Machine-learning estimates, not calculations

## o-HfO2 (Pca21), complex of substitutional carbon on the oxygen sublattice and substitutional lutetium on the hafnium sublattice
estimated HSE06 results
remark: shallow levels aren't counted
transition level above valence band (+2/+1): 3.05 eV

## θ-Al2O3, K_i defect adjacent to the Sn-on-Al substitution
estimated HSE06 results
remark: shallow levels aren't counted
transition level above valence band (0/-2): 6.44 eV

## 3C-SiC, O_C substitution beside Cl substituting for C
ML-HSE06 results
remark: shallow levels aren't counted
ε(+2/+1) referenced to the valence band edge: 1.75 eV

## wurtzite AlN, interstitial Cr beside Fe on the Al site
ML-estimated HSE06 results
remark: shallow levels aren't counted
+2/+1 thermodynamic level (from VBM): 1.41 eV

## rutile GeO2 (P42/mnm), Sr-on-Ge substitution directly beside interstitial Cu
estimated HSE06 results
remark: shallow levels aren't counted
0/-1 level relative to the VBM: 2.65 eV

## periclase (MgO), C_O-Na_Mg pair
ML-predicted HSE06 results
remark: shallow levels aren't counted
ε(0/-1) − E_V: 2.98 eV

## bixbyite In2O3, Na_In-Na_i pair
ML-estimated HSE06 results
remark: shallow levels aren't counted
ε(+1/0) − E_V: 0.51 eV

## Si-I, Mn_i defect directly beside a vacant Si site
surrogate HSE06 results
remark: shallow levels aren't counted
ε(0/-1) − E_V: 0.89 eV

## A-type La2O3, single Na interstitial and K substituting for La side by side
ML-predicted HSE06 results
remark: shallow levels aren't counted
transition level above valence band (-1/-2): 5.31 eV

## zinc-blende GaAs, Ta occupying one Ga site directly beside an extra F atom between lattice sites
estimated HSE06 results
remark: shallow levels aren't counted
ε(+1/0) referenced to the valence band edge: 0.91 eV

## hexagonal GaN, single Y atom replacing Ga immediately neighbouring one Sr atom in place of a host Ga atom
ML-predicted HSE06 results
remark: shallow levels aren't counted
ε(0/-1) referenced to the valence band edge: 0.71 eV

## monoclinic ZrO2, Ti on Zr's site next to interstitial N
ML-estimated HSE06 results
remark: shallow levels aren't counted
ε(+3/+2) − E_V: 1.41 eV

## rutile TiO2 (P42/mnm), niobium replacing a titanium atom beside lanthanum substituting for titanium
ML-predicted HSE06 results
remark: shallow levels aren't counted
transition level above valence band (+1/0): 0.45 eV